Estimates for ideal, clean interfaces

Calculations on a R3̄m RbNdS₂ (0001)/Fm3̄m Li₂Se (111) junction with ML-estimated r2SCAN+rVV10 yield a work of separation of 0.28 J/m². Calculations on a Fddd TiSi₂ (010)/R3̄m SrSn₂As₂ (0001) junction with ML-estimated r2SCAN+rVV10 yield a work of separation of 1.02 J/m². With ML-estimated r2SCAN+rVV10, we obtain for a Pm3̄m TiRe (100)/I4̄ Zr₃Te (100) junction a work of separation of 4.39 J/m². Calculations on P6/mmm YbSi2(11-20) on P4/mmm BaNb4O6(001) with ML-estimated r2SCAN+rVV10 yield a work of separation of 1.43 J/m². Calculations on a P6₃/mmc K₃As (101̄0)/Pbcn CaNb₂O₆ (100) junction with ML-estimated r2SCAN+rVV10 yield a work of separation of 1.1 J/m². Calculations on a P3̄m1 Ni₂In₃ (011̄1)/Pm3̄m FeCo (110) junction with ML-estimated r2SCAN+rVV10 yield a work of separation of 2.7 J/m². With ML-estimated r2SCAN+rVV10, we obtain for a Fm3̄m Pt (100)/R3m KBrO₃ (112̄0) junction (remark: this method failed a lab check: work of separation) a work of separation of 0.74 J/m². With ML-estimated r2SCAN+rVV10, we obtain for an I4̄2d AgGaTe₂ (101)/F4̄3m YPtSb (110) junction a work of separation of 1.14 J/m². With ML-estimated r2SCAN+rVV10, we obtain for a Pm3̄m LaSn₃ (111)/P6₃/mmc Tc (0001) junction a work of separation of 2.87 J/m². Calculations on a Pm3̄m FeRh (110)/I4̄2d AgAlS₂ (110) junction with ML-estimated r2SCAN+rVV10 (remark: this method failed a lab check: work of separation) yield a work of separation of 1.56 J/m². With ML-estimated r2SCAN+rVV10, we obtain for P63/mmc Ru(10-11) on R3m NiS(10-11) a work of separation of 3.52 J/m². With ML-estimated r2SCAN+rVV10, we obtain for Pm-3m ZrRh3(110) on P-4m2 InGaP2(112) [zincblende (110)] (remark: this method failed a lab check: work of separation) a work of separation of 3.62 J/m².